Approximate values from a learned model for possibly hypothetical materials.

ML-r2SCAN run on LaAg6Ga4 (P-6m2) finished: θD = 229 K
ML-r2SCAN run on MgPd6Ga4 (P-6m2) finished: mean sound velocity vm = 2.36 km/s
ML-r2SCAN run on La2MgHfO6 (R-3) finished: mh (∥ ab) = 2.31 m_e
ML-r2SCAN run on YPt4Zn2Ga (R-3m) finished: ε2 at 633 nm = 17.4
ML-r2SCAN run on Dy2ScAu (Pnma) finished: ε2^inter(1 eV) = 32.0
ML-r2SCAN run on SrAu2Sn3 (C2/m) finished: ratio of absorption cross-section to particle volume for a small sphere suspended in water at wavelengths of 700 to 1350 nm = 4.34 μm²/μm³
ML-r2SCAN run on Al2PIrRh (P4/mbm) (remark: probably metallic, and in good metals electrons carry most of the heat) finished: κph,min = 1.05 W/(m K)
ML-r2SCAN run on YAuSn (I41md) finished: ε2^inter(0.75 eV) = 21.1
ML-r²SCAN+rVV10 with HSE06 band edges run on Mg3Te2Se (Cc), F_Se, growth conditions most conducive to defect formation (remark: further charges may be stable) finished: formation energy at the VBM for charge state 0 = 2.12 eV
ML-r2SCAN run on Pb4In4SnS12 (P-42_1c) finished: ab-plane effective electron mass = 0.94 m_e
ML-r2SCAN run on CSb3 (Pmma) finished: vF,rms = 9.1 ×10⁵ m/s
ML-r2SCAN run on Ba4Pd2Zn3 (C2/m) finished: ħω_p (max) = 2.97 eV
ML-r2SCAN run on LaSrPd2Mg (Imm2) finished: cohesive energy (E_coh) = 3.75 eV atom⁻¹
ML-r²SCAN with spin–orbit coupling run on Sr7CaSc4Nb4O24 (P-1) finished: spin-orbit-induced spin splitting in the valence band = 0.00 meV
ML-r2SCAN run on Ba8LaRh3V6Se27 (P-31m) finished: magnitude of the spin polarization at the Fermi level = 87.2 %
ML-r²SCAN+rVV10 run on Lu4SiTe2S (P2/m) finished: ε2^inter(0.5 eV) = 12.0